Estimated by a model fitted to DFT

Q: What does ML-estimated hybrid DFT (HSE06) give for C on Si's site next to interstitial K in β-Si3N4 (P63/m)?
A: The binding energy for neutral pair from neutral constituents (positive = bound) is 3.09 eV.

Q: What does ML-estimated hybrid DFT (HSE06) give for the Crᵢ–Al_Ge pair in tetragonal GeO₂?
A: The binding energy for Fermi level in the middle of the gap (positive = bound) is 1.15 eV.

Task: estimate the surrogate hybrid DFT (HSE06) result for Be on B's site next to Se on N's site in BN (F-43m).
Answer: binding energy for Fermi level in the middle of the gap (positive = bound) 0.97 eV

Q: What does ML-hybrid DFT (HSE06) give for the Sr_Hf–Re_Hf pair in polar orthorhombic HfO₂ (Pca2₁, no. 29)?
A: The binding energy for Re_Hf²⁺ + Sr_Hf²⁻ → (Re_Hf-Sr_Hf)⁰ (positive = bound) is 0.98 eV.

Q: What does surrogate hybrid DFT (HSE06) give for the Sn_Ga–Br_N pair in wurtzite GaN?
A: The binding energy for neutral pair from neutral constituents (positive = bound) is 0.17 eV.

Task: estimate the ML-estimated hybrid DFT (HSE06) result for the Nᵢ–Sb_Zr pair in Hf1 O4 Zr1 (Pc, no. 7) (an ordered alloy).
Answer: binding energy for Sb_Zr⁺ + Nᵢ²⁺ → (Sb_Zr-Nᵢ)³⁺ (positive = bound) -0.13 eV

Task: estimate the ML-predicted hybrid DFT (HSE06) result for the F_C–B_Si pair in 4H-SiC.
Answer: binding energy for B_Si⁻ + F_C⁺ → (B_Si-F_C)⁰ (positive = bound) 1.64 eV

Task: estimate the ML-estimated hybrid DFT (HSE06) result for the Re_Zr–Ca_Zr pair in m-ZrO₂.
Answer: binding energy for Ca_Zr²⁻ + Re_Zr⁺ → (Ca_Zr-Re_Zr)⁻ (positive = bound) 0.59 eV

Task: estimate the ML-hybrid DFT (HSE06) result for the Cᵢ–Te_C pair in C (Fd3̄m, no. 227).
Answer: binding energy for Te_C⁰ + Cᵢ⁰ → (Te_C-Cᵢ)⁰ (positive = bound) 5.04 eV

Q: What does surrogate hybrid DFT (HSE06) give for the Feᵢ–V_Si pair in zincblende SiGe (an ordered alloy)?
A: The binding energy for V_Si²⁻ + Feᵢ⁰ → (V_Si-Feᵢ)²⁻ (positive = bound) is 1.43 eV.

Q: What does surrogate hybrid DFT (HSE06) give for C on Al's site next to Li on Al's site in alpha-Al2O3 (R-3c)?
A: The binding energy for Fermi level in the middle of the gap (positive = bound) is 1.63 eV.

Task: estimate the ML-predicted hybrid DFT (HSE06) result for the Hᵢ–Na_Mo pair in 2H-MoS₂.
Answer: binding energy for Na_Mo³⁻ + Hᵢ⁺ → (Na_Mo-Hᵢ)²⁻ (positive = bound) 1.89 eV

Task: estimate the ML-predicted hybrid DFT (HSE06) result for the Mn_Zr–Al_Si pair in zircon (ZrSiO₄).
Answer: binding energy for Al_Si⁰ + Mn_Zr²⁺ → (Al_Si-Mn_Zr)²⁺ (positive = bound) 0.51 eV

Task: estimate the ML-predicted hybrid DFT (HSE06) result for P on Ge's site next to Ta on Ge's site in diamond-cubic Ge (Fd-3m).
Answer: binding energy for P_Ge⁺ + Ta_Ge⁺ → (P_Ge-Ta_Ge)²⁺ (positive = bound) -0.24 eV

Task: estimate the ML-estimated hybrid DFT (HSE06) result for the Te_S–Hf_W pair in tungstenite (WS₂) (P6₃/mmc, no. 194).
Answer: binding energy for Hf_W²⁻ + Te_S⁰ → (Hf_W-Te_S)²⁻ (positive = bound) 0.05 eV

Task: estimate the ML-predicted hybrid DFT (HSE06) result for the Pd_Si–B_Si pair in diamond cubic Si (Fd3̄m, no. 227).
Answer: binding energy for Fermi level at the conduction band minimum (positive = bound) -0.19 eV